# Estimates from a network trained on simulations for real and hypothetical materials (not simulated directly)

ML-r²SCAN+rVV10 gives amorphous S64Si36 oxide (remark: a learned potential made the glass) a gravimetric density of 2.65 g/cc.
ML-r²SCAN+rVV10 with HSE06 band edges gives R-3m RbLuO2(0001) on P63/mmc MoTe2(0001) a valence-band offset (film minus the substrate) of 0.21 eV.
ML-r2SCAN predicts that Y$_{2}$O$_{2}$(TeO$_{3}$) [P2$_{1}$/c] has a CBM effective mass of 1.73 m_e.
ML-r²SCAN+rVV10 gives glassy Ge$_{0.48}$Ta$_{0.24}$Hf$_{0.16}$In$_{0.12}$O$_{2.06}$ (remark: a learned potential made the glass) a ΔE$_{form}$ of -2.37 eV atom⁻¹.
ML-r2SCAN gives the (041) surface of Mg2Ba5Te [Pbam] a specific surface energy of 0.38 J/m².
ML-DD-RSH-CAM predicts that a F$_{\mathrm{Te}}$ center in ordered Al$_{2}$CTe$_{0.5}$S$_{0.5}$ [I-4] (remark: further charges may be stable) has a donor level (1+/0) above E$_{v}$ of 1.99 eV.
ML-r²SCAN+U predicts that La$_{3}$CrSb$_{2}$O$_{9}$ [I4/mcm] has a shear modulus of elasticity of 54 GPa.
ML-r²SCAN+rVV10 with HSE06 band edges predicts that the Dy(10-10)/Ca$_{2}$Sn(001) contact (remark: this method failed a lab check; 4f levels left out) has a Φ$_{Bn}$ of 0.32 eV.
ML-r2SCAN gives glassy B$_{0.53}$Si$_{0.31}$Ti$_{0.16}$O$_{1.735}$ (remark: a learned potential made the glass) a total dielectric constant (electronic + ionic) of 4.85.
an ML model of the study of a defect (r²SCAN, against HSE06's band edges) predicts that a Mn$_{\mathrm{i}}$ center in ordered ZnSe$_{0.75}$S$_{0.25}$ [R3m] (remark: further charges may be stable) has an E$_{form}$ (mid-gap Fermi level, growth conditions favoring the defect) of 1.56 eV.
ML-HSE06 predicts that a S$_{\mathrm{Sb}}$ center in GaSb [F-43m] (remark: further charges may be stable) has a donor level (1+/0) above E$_{v}$ of 0.81 eV.
ML-r²SCAN+rVV10 predicts that C$_{14}$H$_{18}$Br$_{2}$HgN$_{2}$ [P-4b2] has a CBM effective mass of 2.02 m_e.
ML-r2SCAN gives a (10-12) slab of BaCd2O2S2Sr [P3m1, #156] a specific surface energy of 0.62 J/m².
ML-r²SCAN+rVV10 predicts that Rb$_{2}$HgSe$_{2}$ [C2/m] has a bulk modulus K of 15.1 GPa.
ML-PBEsol + SOC predicts that CuPtSn [I4/mmm] has a resistivity ρ at 300 K of 10.4 uOhm cm.
ML-r2SCAN gives a SbZn$_{2}$(10-11) slab [P6$_{3}$/mmc] a specific surface energy of 0.36 J/m².